Compound  Symmetry  Case  Method  Remark  Result
LiAlSiO4  P-3m1  -  ML-DD-RSH-CAM with spin-orbit coupling  -  estimated energy band gap 9.59 eV
CaVOS$_{2}$  Pm, #6  migration of the sulfur vacancy, ion charge: 2, path: the easiest  ML-HSE06 on a learned potential's paths  -  migration energy barrier 0.60 eV
Bi$_{5}$Y$_{3}$O$_{12}$(011) surface  I2$_{1}$2$_{1}$2$_{1}$, #24  -  ML-DFT-r2SCAN  -  surface energy per unit area 0.64 J m⁻²
LaZn(211) surface  P4/mmm, #123  -  ML-DFT-r2SCAN  -  work function 2.99 eV
Sr4As2Se  Fd-3m  -  ML-r2SCAN+rVV10  without LO-TO splitting  top zone-centre optical mode 196 1/cm
Na$_{3}$Cu$_{3}$Si$_{4}$B$_{12}$  P1, #1  -  ML-DFT-r2SCAN  -  elastic shear modulus 77 GPa
Cs$_{2}$MgS$_{2}$  Ibam, #72  -  ML-r2SCAN+rVV10  -  estimated energy band gap 3.36 eV
amorphous 69.5Al$_{2}$O$_{3}$-22TiO$_{2}$-8.5ZnO (mol%)  -  -  ML-r2SCAN+rVV10  a learned potential made the glass  Young's modulus 154 GPa
PtCa$_{3}$  Pm-3m, #221  Ca–Pt antisite pair, charge: 0  ML-DFT-r2SCAN  -  total energy change on exchanging the positions of two nearby atoms 3.10 eV
cobalt aluminide (110) on sodium fluoride (001) (rock salt structure)  -  -  ML-r2SCAN+rVV10  this method failed a lab check  separation work 0.33 J m⁻²
Pr$_{2}$YO  I4$_{1}$/amd, #141  -  ML-r2SCAN+rVV10  -  bulk modulus 61 GPa
cadmium (0001) on potassium bromide (001) (rock salt structure)  -  -  ML-r2SCAN+rVV10 with HSE06 band edges  -  Schottky barrier Φ$_{n}$ 2.37 eV
MgThN2  R-3m  -  ML-DFT-r2SCAN  -  bulk modulus 135 GPa
AgInSiTe$_{4}$(100) surface  I-4, #82  -  ML-r2SCAN+rVV10  -  ionization potential (IP) 5.37 eV
Ca$_{2}$(AsO$_{4}$)Br  Pbcm, #57  -  ML-DFT-r2SCAN  -  optical permittivity ε$_{opt}$ 3.18
Sn3N3P  P21/c  -  ML-r2SCAN+rVV10  -  estimated energy band gap 0.38 eV
Sr$_{3}$TiSb$_{5}$  P6$_{3}$/mcm, #193  -  ML-r2SCAN+rVV10  without LO-TO splitting  top zone-centre optical mode 227 1/cm
amorphous Al0.9Ta0.1O1.6 on monolayer WS2  -  -  ML-r2SCAN with hybrid band edges  a learned potential made the glass; this method failed a lab check  conduction band offset (Al$_{0.9}$Ta$_{0.1}$O$_{1.6}$ relative to WS$_{2}$) 1.83 eV
amorphous 59.2ZrO$_{2}$-18.3La$_{2}$O$_{3}$-22.5HfO$_{2}$ (mol%)  -  -  ML-DFT-r2SCAN  a learned potential made the glass  ε$_{s}$ 23.6
hexagonal SrAgP (0001)/hexagonal gallium nitride (11-20) heterojunction  -  -  ML-r2SCAN+rVV10 with HSE06 band edges  -  VBM of SrAgP relative to GaN 2.68 eV
HfAl$_{2}$(100) surface  I4$_{1}$/amd, #141  -  ML-DFT-r2SCAN  -  work function 4.25 eV
iron (110) on hafnium carbide (001) (rock salt structure)  -  -  ML-r2SCAN+rVV10  this method failed a lab check  separation work 3.17 J m⁻²
amorphous 47SiO$_{2}$-41ZrO$_{2}$-12TiO$_{2}$ (mol%)  -  -  ML-r2SCAN+rVV10  a learned potential made the glass  mass density 3.66 g/cc
Li$_{4}$Ga$_{3}$Ge$_{2}$(130) surface  Cccm, #66  -  ML-r2SCAN+rVV10  -  work function 3.70 eV